| crystal | space group | theory | least unscreened plasma energy over polarisations [eV] |
|---|---|---|---|
| orthorhombic Ru3CrSn4 | Pmmm | ML-r2SCAN meta-GGA | 2.4 |